Compound; Space group; System; Method; Remark; Result
amorphous N55Nb29Mo16; -; -; ML-r2SCAN meta-GGA; "a learned potential made the glass; the modulus is about 15% above a fully relaxed glass's"; E 177 GPa
Ta₂Ni₃Ge; P6₃/mmc; -; ML-r2SCAN meta-GGA; -; Drude plasma energy ħΩ_p 3.0 eV
CAg₃Al₇; R3̄c; -; ML-r2SCAN meta-GGA; -; Drude plasma energy ħΩ_p 3.9 eV
Ba₄Sc₇Ga₇Sn₂; P3₁21; -; ML-r2SCAN+rVV10; -; bulk modulus K 49 GPa
amorphous SiAlOxNy (Si:Al = 68:32, O:N = 88:12); -; -; ML-r2SCAN meta-GGA; a learned potential made the glass; ΔE_form -2.7 eV per atom
Sb in Ti at 850 K; -; -; ML-r2SCAN meta-GGA; -; grain boundary segregation free energy -0.3 eV
ScAu₄Ge₁₂; Im3̄; Ge–Au antisite pair, charge: 0; ML-r2SCAN meta-GGA; -; formation energy of a close antisite pair 0.8 eV
SrLaFeTiSiN₃; P4/nmm; -; ML-DFT (PBEsol); -; bulk modulus K 135 GPa